Surrogate-model predictions

Crystal; Method; Remark; Result
Ga (010) on top of W5Si3-type Mo5Si3 (101); ML-estimated r2SCAN+rVV10; this method has passed no lab check, and failed one on pairs that react; reversible work per unit area to separate the interface into two free surfaces 2.98 J m-2
Pnnm PtGe2 (110)/P-6m2 TaN (10-10) interface; ML-estimated r2SCAN+rVV10; -; work per unit area to separate the interface into two free surfaces 1.21 J m-2
Fm-3m Pt (111)/P4/mbm Hf3Si2 (110) interface; ML-estimated r2SCAN+rVV10; -; work per unit area to separate the interface into two free surfaces 6.32 J m-2
P6_3/mmc Zr3Al3C5 (0001)/Fm-3m KH (100) interface; ML-estimated r2SCAN+rVV10; this method failed a lab check: work of separation; work per unit area to separate the interface into two free surfaces 0.83 J m-2
Fm-3m LaSe (100)/Immm V3B4 (110) interface; ML-estimated r2SCAN+rVV10; -; work per unit area to separate the interface into two free surfaces 2.21 J m-2
Cmcm Pd3S (001)/P4_2/mnm IrO2 (110) interface; ML-estimated r2SCAN+rVV10; -; work per unit area to separate the interface into two free surfaces 1.87 J m-2
I4/mcm V5Si3 (100)/P2/c MgWO4 (010) interface; ML-estimated r2SCAN+rVV10; this method failed a lab check: work of separation; work per unit area to separate the interface into two free surfaces 2.23 J m-2
Pm-3m CoAl (111)/Fm-3m Rh (111) interface; ML-estimated r2SCAN+rVV10; -; work per unit area to separate the interface into two free surfaces 4.68 J m-2
CuZn (110) on top of WSi-ended W5Si3-type W5Si3 (110); ML-estimated r2SCAN+rVV10; this method has passed no lab check, and failed one on pairs that react; reversible work per unit area to separate the interface into two free surfaces 3.6 J m-2
Pmmn Ag3Sn(021) on P42/mnm MgF2(100); ML-estimated r2SCAN+rVV10; this method failed a lab check: work of separation; work per unit area to separate the interface into two free surfaces 0.36 J m-2
I4/mcm W5Si3 (100)/Pm-3m Ni3Si (100) interface; ML-estimated r2SCAN+rVV10; -; work per unit area to separate the interface into two free surfaces 4.24 J m-2
Fm-3m Ir2P (111)/Pnma SrZnO2 (001) interface; ML-estimated r2SCAN+rVV10; this method failed a lab check: work of separation; work per unit area to separate the interface into two free surfaces 1.61 J m-2